# Values estimated by a neural network

We ran ML-r²SCAN on the (001) surface of YTiZn2Cu2Ni2 [Cm] and found that its work function φ is 3.66 eV.
We ran ML-r²SCAN+rVV10 on HfRu2(01-12) surface [P-3m1] and found that its work function φ is 4.29 eV.
We ran ML-PBEsol on ScSiTe(0001) surface [P-3m1] and found that its work function φ is 5.36 eV.
When HoCo2P2(1 1 6) surface [I4/mmm] is calculated with ML-r²SCAN+rVV10, the work function φ is 3.91 eV.
When GaHf4N3(10-12) surface [P63/mmc] is calculated with ML-r²SCAN+rVV10, the work function φ is 3.31 eV.
We ran ML-r²SCAN on ScZr2Pd3(1 1 0) surface [P4/mmm] and found that its work function φ is 3.65 eV.
We ran ML-r²SCAN on Ti2NbPt9(0 0 1) surface [P4/mmm] and found that its work function φ is 4.64 eV.
We ran ML-r²SCAN+rVV10 on MgNb2Ir2(1 1 2) surface [I4/mmm] and found that its work function φ is 4.09 eV.
We ran ML-r²SCAN on MnRhPtIn(1 1 -1) surface [P21/m] and found that its work function φ is 4.47 eV.
We ran ML-r²SCAN on Ni3Te(1 0 0) surface [Pm-3m] and found that its work function φ is 4.48 eV.
When the (331) surface of TlSe [Fm-3m] is calculated with ML-PBEsol, the work function φ is 4.58 eV.
We ran ML-r²SCAN on Ru9Mn(1 0 0) surface [P4/mmm] and found that its work function φ is 4.35 eV.